Estimates, from a fitted model

Columns: ML-estimated shear modulus μ [GPa]; ML-estimated thermal conductivity [W m⁻¹ K⁻¹]
Nd6TcO11 = 66 1.89
Mg0.4NbV0.6 = 46.1 15.4
SiBe6 = 101 56
Fe3O = 45.0 9.9
LaNi = 13.8 19.1
BaSi0.6Ge0.4O3 = 34.5 2.05
Ca0.92Sb7.85Sn4.15Ni4 = 41.5 14.8
SeF4 = 7.0 1.28
K4AgMoI3O13 = 14.1 0.66
YbKGa (Pnma) = 9.9 2.28
MgZnF4 = 41.9 5.9
Ca0.48Na0.52Os2As2 = 52 6.9
chalcopyrite GeBeAs2 = 55 36.2
K13Fe3Co2F26 = 20.5 1.83
MoNbV0.95Mn0.05 = 60 42.9
Hf4PdC3 = 104 20.1
La6HfTiZn3O16 = 61 1.84
Gd2Ni2GeO7 = 74 3.07
BeNi3 = 81 72
Nb2GeS4 = 46.8 4.96
Mg2Si0.44Sn0.55P0.007Bi0.003 = 39.1 3.68
Co2O3 = 113 17.2
BeGaBr5 = 7.5 1.05
TbVO3.4S0.6 = 42.8 3.24